Predictions of a model fitted to DFT.

We ran ML-r2SCAN on CrTi<sub>2</sub>Se (space group P4/mmm) and found that its sound velocity v<sub>T</sub> (shear mode) is 3.39 km/s.
We ran ML-r2SCAN on Al<sub>2</sub>Pt<sub>2</sub>Co<sub>2</sub>WY (space group P-4m2) and found that its sound velocity v<sub>T</sub> (shear mode) is 2.38 km/s.
When Y7Ni2S2 (space group Imm2) is calculated with ML-r2SCAN, the sound velocity v<sub>T</sub> (shear mode) is 2.62 km/s.
We ran ML-r2SCAN on Ni<sub>4</sub>Nb (space group C2/m) and found that its sound velocity v<sub>T</sub> (shear mode) is 3.01 km/s.
When Ba5BiI5 (space group P4nc) is calculated with ML-r²SCAN+rVV10, the sound velocity v<sub>T</sub> (shear mode) is 1.44 km/s.
When KRaB<sub>3</sub>H<sub>12</sub> (space group P2<sub>1</sub>2<sub>1</sub>2) is calculated with ML-r2SCAN, the sound velocity v<sub>T</sub> (shear mode) is 1.65 km/s.
We ran ML-r2SCAN on Ba4CaPt (space group P4/mmm) and found that its sound velocity v<sub>T</sub> (shear mode) is 1.29 km/s.
When C<sub>14</sub>H<sub>15</sub>O<sub>22</sub>S<sub>4</sub>In<sub>3</sub> (space group P-1) is calculated with ML-r²SCAN+rVV10, the sound velocity v<sub>T</sub> (shear mode) is 2.26 km/s.
When TiCuAs3P5 (space group Aem2) is calculated with ML-r2SCAN, the sound velocity v<sub>T</sub> (shear mode) is 2.95 km/s.
We ran ML-r²SCAN+U on Zr<sub>2</sub>NiMgO<sub>6</sub> (space group Cmmm) and found that its sound velocity v<sub>T</sub> (shear mode) is 4.05 km/s.
When ScLa<sub>3</sub>As<sub>4</sub> (space group Cmmm) is calculated with ML-r²SCAN+rVV10, the sound velocity v<sub>T</sub> (shear mode) is 2.81 km/s.
We ran ML-r²SCAN+rVV10 on In2TeS2 (space group I41md) and found that its sound velocity v<sub>T</sub> (shear mode) is 1.72 km/s.